Estimated by a model fitted to DFT

formula  system  method  remark  result
β-Si3N4  complex of Nb at a site normally held by Si and Mg at a site normally held by Si at nearest-neighbour separation  surrogate HSE06  -  binding energy (positive if they attract) (Mg_Si(-1) + Nb_Si(+1) → Mg_Si–Nb_Si(0)) 0.93 eV
wurtzite GaN  complex of the N monovacancy and a single F interstitial at nearest-neighbour separation  ML-HSE06  shallow levels aren't counted  (+2/0) level measured from the valence band maximum 1.19 eV